Predictions of a model fitted to DFT for known or invented materials (not simulated directly).

Formula  Symmetry  Functional  Remark  Predicted energy band gap [eV]
monoclinic Zn$_{2}$H$_{13}$Pb$_{2}$F$_{25}$  P2$_{1}$/m, #11  ML-HSE06  -  5.17
Sr9AmO12  C2/c  ML-GW (G0W0 from r²SCAN)  -  2.77
monoclinic Ba$_{2}$LaTeO$_{6}$  P2$_{1}$/c, #14  ML-HSE06  -  0.13
rhombohedral Bi$_{3}$SbTe$_{6}$  R3m, #160  ML-HSE06  -  0.63
rhombohedral Zr$_{4}$Ni$_{4}$Ag$_{3}$Ge$_{2}$  R3m, #160  ML-HSE06  -  0.00
monoclinic Ca$_{2}$N$_{2}$S  C2/c, #15  ML-HSE06  -  1.57
monoclinic RbKTiO$_{3}$  P2$_{1}$/m, #11  ML-HSE06  -  5.21
triclinic Mg$_{4}$Ti$_{5}$NbO$_{16}$  P1, #1  ML-HSE06  -  1.35
monoclinic C$_{10}$H$_{22}$Cl$_{2}$O  C2/c, #15  ML-HSE06  -  6.71
orthorhombic Sr$_{2}$YAlTe$_{5}$  Cmc2$_{1}$, #36  ML-HSE06  -  1.73
trigonal Cu$_{2}$CdSc$_{2}$S$_{6}$  P$\bar{3}$1m, #162  ML-HSE06  -  0.00
triclinic Rb$_{4}$NaTl$_{6}$I$_{5}$Br$_{6}$  P$\bar{1}$, #2  ML-HSE06  -  3.58
Ca2LaCBi  P4/mmm  ML-HSE06  -  0.00
C16H12P4O22Rb2Np  P-1  ML-HSE06  -  3.24
hexagonal BaCa$_{2}$Ge$_{3}$F$_{18}$  P6$_{3}$, #173  ML-HSE06  -  8.53
monoclinic Ba$_{4}$AlIn$_{7}$Te$_{16}$  Cm, #8  ML-HSE06  -  1.69
MgHfF6  C2/m  ML-G0W0 with spin-orbit coupling  -  11.26
trigonal Mn$_{5}$Te$_{4}$Se  P3m1, #156  ML-DD-RSH-CAM with spin-orbit coupling  -  2.09
Y2Rh2Zn  I212121  ML-HSE06  -  0.00
orthorhombic Ba$_{5}$(BO$_{3}$)$_{3}$Br  C222$_{1}$, #20  ML-PBE0  -  6.09
Na3Pr(BO3)2  P21/c  ML-DD-r²SCANH with spin-orbit coupling  4f levels left out  7.51
tetragonal Ba$_{2}$RuP$_{2}$  I4/mmm, #139  ML-HSE06  -  0.00
triclinic Al$_{3}$In$_{2}$Ga$_{3}$Sb$_{8}$  P$\bar{1}$, #2  ML-HSE06  -  1.00
trigonal Rb$_{6}$Zr$_{6}$Np$_{2}$TiSb$_{24}$  P$\bar{3}$, #147  ML-HSE06  -  0.27
orthorhombic Nb$_{2}$Cu$_{3}$GeTe$_{2}$S$_{7}$  Imm2, #44  ML-HSE06  -  0.00
hexagonal CsNaS  P6$_{3}$/mmc, #194  ML-GW (G0W0 from r²SCAN)  -  4.17
orthorhombic MgZn$_{2}$O$_{3}$  Pnc2, #30  ML-GW (G0W0 from r²SCAN)  -  3.94
CsTiTa2S6  R-3  ML-HSE06  -  0.06
monoclinic LiCaCd$_{3}$AmO$_{6}$  C2, #5  ML-HSE06  -  1.98
monoclinic C$_{2}$H$_{12}$Br$_{4}$HgN$_{6}$  C2/c, #15  ML-HSE06  -  3.98
monoclinic NaPbMnH$_{6}$  C2, #5  ML-HSE06  -  1.67
trigonal Mo$_{3}$S$_{8}$  P3m1, #156  ML-DD-r²SCANH with spin-orbit coupling  -  1.61